Estimates for ideal, clean interfaces

We ran ML-r2SCAN+rVV10 on zinc oxide (112̄0) deposited on InGaN₂ (010) [wurtzite (10-10)] and found that its work of separation is 1.66 J/m².
When the boron nitride (110) (zinc blende structure)–AgMg (110) interface is calculated with ML-r2SCAN+rVV10 (remark: this method failed its lab check), the work of separation is 0.99 J/m².
When tetragonal molybdenum dioxide (100) deposited on bismuth oxybromide (001) is calculated with ML-r2SCAN+rVV10 (remark: this method failed a lab check: work of separation), the work of separation is 0.16 J/m².
We ran ML-r2SCAN+rVV10 on Sr₃BiN (100) deposited on titanium dioxide (112) [I4₁/amd] and found that its work of separation is 1.54 J/m².